# A fitted model's guesses for known or invented materials

We ran ML-r²SCAN on K2Cd2Ag2BiF11 (space group P-43m) and found that its CBM effective mass is 0.86 m_0.